All results below come from a machine-learned surrogate that estimates what the named method would give; none is a calculation or measurement. Some random noise has been added.

What does surrogate r2SCAN+rVV10 give for the relaxed separation work (lower of the values for leaving the impurity on the film or on the substrate) of V(110) on fluorite-type NiSi2(110) with 2.4 atoms of O per square nanometre trapped beneath the film (remark: this method has passed no lab check, and failed one on pairs that react)? about 3.4 J/m².
The relaxed film-substrate work of separation obtained with surrogate r2SCAN for Pd(001)/rutile-type SnO2(101) with B at a coverage of 0.55 ML between film and substrate (remark: not checked against measurements) is 1.53 J/m².
Applied to an overlayer of In(101) on HfO2(100) (polar orthorhombic hafnia structure) with an amount of C equivalent to 1/4 ML at the buried interface (remark: not checked against measurements), surrogate r2SCAN gives the relaxed interfacial work of separation as 0.2 J/m2.
The surrogate r2SCAN functional places the work of separation for the interface between Sn(100) and rock salt-type LiF(001) containing O at 1.25 monolayer coverage (remark: not checked against measurements) at 0.0 J/m2.
If surrogate r2SCAN is used for ZrO2-ended BaZrO3(001) (cubic perovskite structure) coated with Ag(111), with 10.2 P atoms per square nanometre at the boundary (remark: not checked against measurements), the resulting relaxed work of separation (impurity left on the energetically preferred surface) is 0.5 J/m².
The short answer is that the surrogate r2SCAN relaxed work of separation (impurity left on the energetically preferred surface) for In(101) in contact with Sr-ended SrVO3(001) (cubic perovskite structure) across an interface containing 1.4e15 atoms/cm² of H (remark: not checked against measurements) is 0.1 J/m2.
If surrogate r2SCAN+rVV10 is used for the Cu(111)/HfGeO4(001) (scheelite structure) junction incorporating C at 4.3 atoms per nm² (remark: this method failed a lab check: a work of adhesion's change between two substrates), the resulting relaxed separation energy per unit area is about 0.6 J/m².
In this work, the film-substrate work of separation (including relaxation, with the impurity remaining on the surface where it is more stable) for a layer of Ru(0001) on a substrate of BaO-ended BaZrO3(001) (cubic perovskite structure) with C at 0.59 monolayer coverage sandwiched between them (remark: not checked against measurements) at the surrogate r2SCAN level is 1.2 J/m².
In surrogate r2SCAN+rVV10, the work of adhesion (energy per area to part the interface into relaxed surfaces, leaving the impurity where the energy is lower) associated with the Rh(111)/LiNbO3(11-20) (lithium niobate structure) boundary decorated with 1.2e15 atoms/cm² of O (remark: this method failed a lab check: a work of adhesion's change between two substrates) is about 0.47 J/m2.
The interfacial work of separation for Ag(001) in contact with rock salt-type HfC(001) across an interface containing S at a coverage of 1/2 ML (remark: not checked against measurements), according to surrogate r2SCAN, is 0.3 J/m2.
For the relaxed work of adhesion of TiAl(101) on ZrO2-ended cubic perovskite-type BaZrO3(001) with O impurities at 7.4e14 cm⁻² trapped beneath the film (remark: this method failed a lab check: a work of adhesion's change between two substrates), surrogate r2SCAN+rVV10 yields 1.2 J/m2.
Here the relaxed film-substrate work of separation for an overlayer of Li(110) on α-silicon nitride-type Si3N4(0001) with a sheet density of 8.7e14 Cl atoms per cm² at the buried interface (remark: not checked against measurements) is given by surrogate r2SCAN as 1.6 J/m².
For a layer of TiN(001) on a substrate of FeB-type HfSi(111) with a sheet density of 1.1e15 Cl atoms per cm² sandwiched between them (remark: not checked against measurements), we find the surrogate r2SCAN relaxed interfacial work of separation to be 0.4 J/m2.
The surrogate r2SCAN+rVV10 value of the relaxed separation energy per unit area for In(101) deposited over Cl at 1.25 monolayer coverage on Co2Si-type Ni2Si(210) (remark: this method has passed no lab check, and failed one on pairs that react) is 0.5 J/m².
The work of separation (relaxed, with the impurity staying on whichever surface gives the lower energy) obtained with surrogate r2SCAN for the Sn(100)/rock salt-type LiF(001) junction incorporating Cl at a dose of 7.0e14 cm^-2 (remark: not checked against measurements) is 0.2 J/m2.
Here the relaxed work of adhesion for the Au(001)/Nb2C(01-12) (anti-CdI2 structure) interface after the addition of 4.3e14 Mn atoms per square centimetre (remark: not checked against measurements) is given by surrogate r2SCAN as 3.13 J/m².
